Estimated by a model fitted to DFT

{"compound": "baddeleyite-type hafnium oxide", "system": "substitutional Lu on the Hf site adjacent to substitutional Al on the Hf site", "method": "ML-estimated hybrid DFT (HSE06)", "pair binding energy for Al_{Hf}⁰ + Lu_{Hf}⁰ ⇌ (Al_{Hf}–Lu_{Hf})⁰ (energy released on pairing) [eV]": 1.52}
{"compound": "hexagonal germanium dioxide", "system": "Cu at an interstitial site adjacent to substitutional Fe on the Ge site", "method": "ML-hybrid DFT (HSE06)", "pair binding energy for Fe_{Ge}⁰ + Cuᵢ²⁺ ⇌ (Fe_{Ge}–Cuᵢ)²⁺ (energy released on pairing) [eV]": 0.53}
{"compound": "Y3Al5O12", "space_group": "Ia-3d", "system": "S migration by the vacancy mechanism, garnet, on O's site, paired with a vacancy of O, charge +2", "method": "ML-DFT (r2SCAN)", "migration barrier [eV]": 1.83}
{"compound": "aluminum nitride (AlN)", "space_group": "P6₃mc, No. 186", "system": "vacancy-mediated Mo diffusion on the Al sublattice, wurtzite, charge state -2", "method": "estimated hybrid DFT (HSE06)", "migration barrier [eV]": 3.17}
{"compound": "diamond cubic Si", "space_group": "Fd-3m", "system": "interstitial Co next to interstitial Na", "method": "estimated hybrid DFT (HSE06)", "pair binding energy for neutral defects (energy released on pairing) [eV]": 0.23}
{"compound": "m-zirconia", "system": "O vacancy defect adjacent to substitutional Zn on the Zr site", "method": "ML-predicted hybrid DFT (HSE06)", "pair binding energy for Zn_{Zr}²⁻ + Vac_{O}⁰ ⇌ (Zn_{Zr}–Vac_{O})²⁻ (energy released on pairing) [eV]": 0.89}
{"compound": "hexagonal gallium nitride", "system": "substitutional Ti on the Ga site adjacent to substitutional Be on the Ga site", "method": "ML-predicted hybrid DFT (HSE06)", "pair binding energy for Be_{Ga}⁻ + Ti_{Ga}⁺ ⇌ (Be_{Ga}–Ti_{Ga})⁰ (energy released on pairing) [eV]": 0.58}
{"compound": "zirconium silicate (ZrSiO₄)", "space_group": "I4₁/amd, No. 141", "system": "diffusion of interstitial Pd, zircon-type, charge state 0", "method": "ML-DFT (r2SCAN)", "migration barrier [eV]": 0.16}
{"compound": "θ-alumina", "space_group": "C2/m, No. 12", "system": "substitutional Y on the Al site adjacent to substitutional Ba on the Al site", "method": "surrogate hybrid DFT (HSE06)", "remark": "shallow levels aren't counted", "charge-state transition level (2+/+) referenced to the VBM [eV]": 0.11}
{"compound": "4H-silicon carbide", "system": "Si vacancy defect adjacent to substitutional Pt on the Si site", "method": "ML-predicted hybrid DFT (HSE06)", "pair binding energy for Pt_{Si}⁰ + Vac_{Si}⁰ ⇌ (Pt_{Si}–Vac_{Si})⁰ (energy released on pairing) [eV]": 1.04}
{"compound": "HZO (HfZrO₄)", "space_group": "Pc, No. 7", "system": "substitutional Sc on the Zr site adjacent to substitutional Ca on the Hf site, ordered mixed crystal", "method": "ML-estimated hybrid DFT (HSE06)", "pair binding energy for neutral defects (energy released on pairing) [eV]": 0.75}
{"compound": "sinoite (disilicon dinitride oxide)", "system": "O vacancy defect adjacent to substitutional Zr on the Si site", "method": "surrogate hybrid DFT (HSE06)", "remark": "shallow levels aren't counted", "charge-state transition level (0/-) referenced to the VBM [eV]": 4.82}
{"compound": "bromellite (beryllium oxide)", "system": "substitutional Si on the Be site adjacent to substitutional Mo on the Be site", "method": "ML-hybrid DFT (HSE06)", "pair binding energy for Mo_{Be}⁰ + Si_{Be}⁰ ⇌ (Mo_{Be}–Si_{Be})⁰ (energy released on pairing) [eV]": 1.29}
{"compound": "A-lanthanum oxide", "system": "substitutional Y on the La site adjacent to substitutional C on the O site", "method": "surrogate hybrid DFT (HSE06)", "remark": "shallow levels aren't counted", "charge-state transition level (2+/0) referenced to the VBM [eV]": 3.08}
{"compound": "rhombohedral perovskite lanthanum aluminate", "system": "Li at an interstitial site adjacent to substitutional Ca on the La site", "method": "ML-estimated hybrid DFT (HSE06)", "pair binding energy for Ca_{La}⁺ + Liᵢ⁺ ⇌ (Ca_{La}–Liᵢ)²⁺ (energy released on pairing) [eV]": 0.19}
{"compound": "C-type yttrium oxide", "system": "substitutional Na on the Y site adjacent to substitutional Ge on the Y site", "method": "ML-estimated hybrid DFT (HSE06)", "remark": "shallow levels aren't counted", "charge-state transition level (-/3-) referenced to the VBM [eV]": 4.16}
{"compound": "cubic gallium arsenide", "system": "H at an interstitial site adjacent to substitutional Ag on the Ga site", "method": "surrogate hybrid DFT (HSE06)", "pair binding energy for Ag_{Ga}⁻ + Hᵢ⁺ ⇌ (Ag_{Ga}–Hᵢ)⁰ (energy released on pairing) [eV]": 0.9}
{"compound": "indium oxide (In₂O₃)", "space_group": "Ia3̄, No. 206", "system": "vacancy-mediated Cd diffusion on the In sublattice, bixbyite, charge state -4", "method": "ML-DFT (r2SCAN)", "migration barrier [eV]": 2.09}
{"compound": "zinc telluride (ZnTe)", "space_group": "F4̄3m, No. 216", "system": "diffusion of interstitial Co, zinc-blende, charge state +1", "method": "ML-hybrid DFT (HSE06)", "migration barrier [eV]": 0.49}
{"compound": "alpha-calcium fluoride", "system": "vanadium at an interstitial site adjacent to substitutional Zn on the Ca site", "method": "surrogate hybrid DFT (HSE06)", "remark": "shallow levels aren't counted", "charge-state transition level (-/2-) referenced to the VBM [eV]": 8.77}
{"compound": "CuAu-I ordered As₂GaIn", "system": "Ni at an interstitial site adjacent to substitutional O on the As site, ordered mixed crystal", "method": "ML-estimated hybrid DFT (HSE06)", "pair binding energy for O_{As}⁺ + Niᵢ⁰ + e⁻ ⇌ (O_{As}–Niᵢ)⁰ (energy released on pairing) [eV]": 0.35}
{"compound": "MgO", "space_group": "Fm-3m", "system": "Ag migration by the vacancy mechanism, rock-salt, on Mg's site, paired with a vacancy of Mg, charge -2", "method": "ML-hybrid DFT (HSE06)", "migration barrier [eV]": 2.07}
{"compound": "ZB indium phosphide", "system": "H at an interstitial site adjacent to substitutional Sb on the In site", "method": "estimated hybrid DFT (HSE06)", "pair binding energy for EF at the CBM (energy released on pairing) [eV]": 0.81}
{"compound": "zinc-blende GeSi", "system": "Fe at an interstitial site adjacent to substitutional Sr on the Si site, ordered mixed crystal", "method": "ML-predicted hybrid DFT (HSE06)", "remark": "shallow levels aren't counted", "charge-state transition level (-/2-) referenced to the VBM [eV]": 1.09}
{"compound": "gallium oxide (Ga₂O₃)", "space_group": "C2/m, No. 12", "system": "diffusion of interstitial Sr, β-phase, charge state +2", "method": "surrogate DFT (r2SCAN)", "migration barrier [eV]": 0.86}
{"compound": "2H-tungsten disulfide", "space_group": "P6₃/mmc, No. 194", "system": "substitutional Re on the W site adjacent to substitutional Ba on the W site", "method": "estimated hybrid DFT (HSE06)", "remark": "shallow levels aren't counted", "charge-state transition level (0/-) referenced to the VBM [eV]": 0.39}
{"compound": "GaP", "space_group": "F-43m", "system": "C migration by the vacancy mechanism, zinc-blende, on P's site, paired with a vacancy of P, charge 0", "method": "estimated DFT (r2SCAN)", "migration barrier [eV]": 2.62}
{"compound": "rutile titanium dioxide", "space_group": "P4₂/mnm, No. 136", "system": "substitutional F on the O site adjacent to substitutional Br on the O site", "method": "ML-hybrid DFT (HSE06)", "pair binding energy for Br_{O}⁺ + F_{O}⁰ ⇌ (Br_{O}–F_{O})⁺ (energy released on pairing) [eV]": 0.04}
{"compound": "HfSiO4", "space_group": "I41/amd", "system": "Sc on Si's site next to Zn on Si's site", "method": "surrogate hybrid DFT (HSE06)", "pair binding energy for neutral defects (energy released on pairing) [eV]": 0.68}
{"compound": "B4 zinc oxide", "system": "N at an interstitial site adjacent to substitutional Fe on the Zn site", "method": "ML-predicted hybrid DFT (HSE06)", "pair binding energy for Fe_{Zn}⁰ + Nᵢ⁻ ⇌ (Fe_{Zn}–Nᵢ)⁻ (energy released on pairing) [eV]": 0.6}
{"compound": "boron nitride (BN)", "space_group": "F4̄3m, No. 216", "system": "substitutional Mg on the B site adjacent to substitutional C on the N site", "method": "surrogate hybrid DFT (HSE06)", "remark": "shallow levels aren't counted", "charge-state transition level (3+/2+) referenced to the VBM [eV]": 0.1}
{"compound": "carbon (C)", "space_group": "Fd3̄m, No. 227", "system": "vacancy-mediated Be diffusion on the C sublattice, diamond-cubic, charge state 0", "method": "ML-predicted hybrid DFT (HSE06)", "migration barrier [eV]": 5.93}